Surrogate-model predictions

Ni3S2(10-11)/Ti2AlN(10-10) | surrogate r2SCAN+rVV10 | work of separation: 1.71 J/m²